## NaLiPdF6 (P312, trigonal)
ML-r2SCAN shifted to the HSE06 gap results
index of refraction for c-polarized light (589 nm): 1.64

## Ba4SnP4 (P42/nmc, tetragonal)
ML-r2SCAN+rVV10 shifted to the HSE06 gap results
index of refraction for c-polarized light (589 nm): 3.32

## CeAsPuO6 (P42nm, tetragonal)
ML-r2SCAN+U shifted to the HSE06 gap results
index of refraction for c-polarized light (589 nm): 2.25

## gadolinium oxybromide (P4/nmm, tetragonal)
ML-r2SCAN+rVV10 shifted to the HSE06 gap results
index of refraction for c-polarized light (589 nm): 2.01

## TlGdO2 (R-3m, rhombohedral)
ML-r2SCAN+rVV10 shifted to the HSE06 gap results
index of refraction for c-polarized light (589 nm): 2.50

## sodium sulphide (Cmcm, orthorhombic)
ML-r2SCAN shifted to the HSE06 gap results
index of refraction for c-polarized light (589 nm): 1.92

## Sr8Li2Ta3Mo3O24 (I41/amd, tetragonal)
ML-r2SCAN+U shifted to the HSE06 gap results
index of refraction for c-polarized light (589 nm): 2.24

## GaIrSiS4 (Imma)
ML-r2SCAN shifted to the HSE06 gap results
index of refraction for c-polarized light (589 nm): 3.26